Estimates, from a fitted model

# ML-estimated forbidden gap [electron volts]; ML-estimated static dielectric constant
Cl0.8HgI0.2Te: 2.0, 18
Sr3CaIr2O8: 0.44, 14
Sn3AsO5F: 2.7, 18
Cd3Te2H3I4Br: 2.7, 9
Sr4B6O13: 6.4, 7.0
AlTl2PbS4: 1.9, 36
K2LiGaP2: 1.9, 12
Sr5Ge2As2Se12: 1.8, 15
BaK2SiO4: 5.7, 10
RbHfPO5: 6.1, 11
La5As2Se9I3: 1.7, 17
Na2Mn0.2Fe0.8Ge2Se6: 1.7, 10
Ta2V2ZnO11: 2.7, 17
ZnIn1.94Mo0.06Se4 (I-4): 1.8, 11
RbLi2VS4: 2.1, 9
RbPb2Cl5 (I4/mcm): 4.4, 24
CuAl0.21Ga0.79Te2: 1.4, 11
ScPtSn0.03Bi0.97: 0.14, 24
Ba6LaBrO7: 4.2, 22
Si3Sb1.3Bi0.7: 0.38, 21
Mg0.75Mn1.25SiO4 (Pnma): 5.6, 9
BaLa2Hf3O10: 5.1, 24
KTbP4O12: 7.5, 6.5
RuSb0.97As0.03O4: 1.4, 14
Mg1.2Zn0.8TaN3: 2.6, 21
Sr5Ca2Sb5F: 0.9, 17
SrHf0.37Ti0.63O3: 3.3, 90
Ge0.31Si0.69S2: 3.5, 6.9
Rb0.75Ag0.25Ta3Te2O12: 3.8, 38
Ba2ErTaO6: 4.5, 32
Rh2Zn3Se3: 1.1, 16
Bi2Te2.55S0.45: 0.25, 110